Estimates for ideal, clean interfaces

At the ML-predicted r2SCAN+rVV10 level, TaSb₂(101̄) grown on Mo₅Ge₃(101) shows a work of separation of 2.1 J/m².
At the ML-predicted r2SCAN+rVV10 level, R-3m PtCoO2(01-12) on R3m GeTe(11-20) (remark: this method failed a lab check: work of separation) shows a work of separation of 1.2 J/m².
At the ML-predicted r2SCAN+rVV10 level, Ru(0001) on top of MoSi-terminated Mo₃Si(001) (remark: this method has passed no lab check, and failed one on pairs that react) shows a work of separation of 4.9 J/m².
According to ML-predicted r2SCAN+rVV10, Co₂MnSn(100) grown on Ca₄P₂O(001) (remark: this method failed a lab check: work of separation) has a work of separation of 1.9 J/m².
According to ML-predicted r2SCAN+rVV10, CrO₂(101) grown on TaRu(101) has a work of separation of 4 J/m².
According to ML-predicted r2SCAN+rVV10, LiAlGe(110) grown on CaZrO₃(001) has a work of separation of 1.7 J/m².
According to ML-predicted r2SCAN+rVV10, P63/mmc Cd(0001) on P42/mnm TaO2(110) has a work of separation of 0.8 J/m².
According to ML-predicted r2SCAN+rVV10, P-3m1 Ti2O(01-11) on P-3m1 MgBe2N2(10-11) (remark: this method failed a lab check: work of separation) has a work of separation of 2.6 J/m².
At the ML-predicted r2SCAN+rVV10 level, Zn(101̄0) grown on Mg₂V₂O₇(010) (remark: this method failed a lab check: work of separation) shows a work of separation of 0.5 J/m².
According to ML-predicted r2SCAN+rVV10, ScPt₃(110) grown on Co₂FeSi(110) has a work of separation of 4.6 J/m².
At the ML-predicted r2SCAN+rVV10 level, ScTe(101̄0) grown on trigonal La₂O₃(0001) (remark: this method failed a lab check: work of separation) shows a work of separation of 0.7 J/m².
According to ML-predicted r2SCAN+rVV10, NdS₂(100) grown on FeP₂(101) has a work of separation of 1.5 J/m².
At the ML-predicted r2SCAN+rVV10 level, Ni₃S₂(101̄1) grown on MgF₂(110) (remark: this method failed a lab check: work of separation) shows a work of separation of 0.3 J/m².
According to ML-predicted r2SCAN+rVV10, orthorhombic SrZrO₃(010) grown on BiOF(001) has a work of separation of 0.9 J/m².
At the ML-predicted r2SCAN+rVV10 level, CdF₂(111) grown on LaNbO₄(110) shows a work of separation of 1 J/m².
According to ML-predicted r2SCAN+rVV10, Ni₃S₂(101̄1) grown on LiZn(100) has a work of separation of 1.8 J/m².
At the ML-predicted r2SCAN+rVV10 level, YPt₂(111) grown on RuAl(111) shows a work of separation of 4 J/m².
According to ML-predicted r2SCAN+rVV10, Nb₄O₅(100) grown on BeO(112̄0) (remark: this method failed a lab check: work of separation) has a work of separation of 1.3 J/m².
According to ML-predicted r2SCAN+rVV10, Pm-3n Mo3Si(100) on Pnnm OsP2(010) (remark: this method failed a lab check: work of separation) has a work of separation of 3.7 J/m².
At the ML-predicted r2SCAN+rVV10 level, LaRh₂(111) grown on Pt₂B(0001) shows a work of separation of 3.3 J/m².
At the ML-predicted r2SCAN+rVV10 level, P63/mmc Tc(10-11) on I4/mmm In(101) shows a work of separation of 3.1 J/m².
At the ML-predicted r2SCAN+rVV10 level, TiGa₃(112) grown on HoRh(110) shows a work of separation of 2.7 J/m².
At the ML-predicted r2SCAN+rVV10 level, Hf₂Si(211) grown on UO₂F₂(0001) (remark: this method failed a lab check: work of separation) shows a work of separation of 1.9 J/m².
According to ML-predicted r2SCAN+rVV10, Al₃Sc(111) on top of PbF₂(110) (remark: this method failed a lab check: a work of adhesion's change between two substrates) has a work of separation of 0.9 J/m².
At the ML-predicted r2SCAN+rVV10 level, Ta(100) grown on YF₃(010) (remark: this method failed a lab check: work of separation) shows a work of separation of 0.9 J/m².
According to ML-predicted r2SCAN+rVV10, ZrW₂(100) grown on ErMg(100) has a work of separation of 3.9 J/m².
At the ML-predicted r2SCAN+rVV10 level, P63/mmc Tc(10-10) on P63/mmc BaAgP(10-10) (remark: this method failed a lab check: work of separation) shows a work of separation of 2.1 J/m².
At the ML-predicted r2SCAN+rVV10 level, NiSb(101̄0) grown on CaGeN₂(110) (remark: this method failed a lab check: work of separation) shows a work of separation of 1 J/m².
According to ML-predicted r2SCAN+rVV10, W₅Si₃(100) grown on CaBr₂(010) (remark: this method failed a lab check: work of separation) has a work of separation of 0.7 J/m².
According to ML-predicted r2SCAN+rVV10, YB₁₂(111) grown on In(101) has a work of separation of 1.6 J/m².
According to ML-predicted r2SCAN+rVV10, P63/mmc Cr2AlC(0001) on I4/mmm Bi2O2Se(103) (remark: this method failed a lab check: work of separation) has a work of separation of 2.6 J/m².
According to ML-predicted r2SCAN+rVV10, ZrRu(110) grown on Cu₂CdSnTe₄(101) (remark: this method failed a lab check: work of separation) has a work of separation of 2.4 J/m².